Rough figures, taken from calculations and perturbed at random

Crystal	Space group	Case	Theory	Pairing energy ((C_O–Nb_Hf)⁻³ formed from C_O⁻² + Nb_Hf⁻¹, energy cost of separating the pair) [eV]
monoclinic hafnia	P2₁/c	niobium–carbon complex (Nb_Hf–C_O)	approximate HSE	-0.33